Estimates, from a fitted model

For each compound: ML-estimated atomic volume Ω [Å³]; ML-estimated Debye temperature [K]; ML-estimated formation enthalpy [eV per atom]; ML-estimated modulus of compression [GPa]
TaCd₃ 19.39 250 0.15 103
Bi₂ZnSe₄ 27.1 176 -0.45 37.7
CoFeGe₂O₆ 11.30 446 -1.74 122
Pt₄OI₆ 29.2 121 -0.20 28.7
ScGaCo₂ 13.35 492 -0.47 158
Rb₂CrCoF₇ 14.78 359 -2.90 62
Sr2Mg2SnC4O13 11.63 455 -2.33 86
CsAg₄C₃Br₉O₃ (No. 2) 25.7 116 -0.72 12.3
CdCu(SeCN)₄ 21.4 164 0.29 14.7
BaTe2Ag2N8 18.73 186 0.27 27.5
Cs3RuP4Br4O2 30.3 140 -1.28 13.2
C2/c La2SN2 19.13 319 -1.83 92
ZnLi₈S₀.₁₂Cl₁.₈₈O₄ 11.67 551 -2.06 57
Ta₄AsS₈ 19.12 282 -1.08 81
Ba₂Co(SeO₃)₃ 16.01 275 -1.80 42.6
KAsS₂ (No. 57) 27.5 191 -0.74 15.8
P₂Os₃Cl₁₂O₅ 23.0 152 -0.98 12.2
C2/c Ag6W3S4O20 13.72 206 -1.32 45.3
Ti₂Al₄P₃CO₂ 14.47 534 -1.52 118
Ni₂LaBaO₆ 11.85 419 -2.16 147
Co₁₈H₄Ga₁₂In 11.09 440 -0.25 181
Nb₅GaBr₅C₆F₅ 19.10 219 -1.25 29.8
LiGdCO₃F₂ 11.09 414 -2.96 80
K3Cr2BiO7 16.74 282 -1.94 41.2
TlAsO₂ 18.57 185 -1.16 24.2
LaSb₂IO₄ 18.92 268 -2.08 59
Mg₂In₂Se₅ 25.8 206 -1.00 38.8
La₅O₂Br₉ 28.4 187 -2.74 36.7
NaZn₄SbO₇ 11.35 433 -1.80 131
Sc₅Mg₆Sn₄ 22.5 348 -0.53 60
Li3ZnB5O10 9.48 545 -2.55 52
Ba2BiP2 31.8 192 -1.00 40.9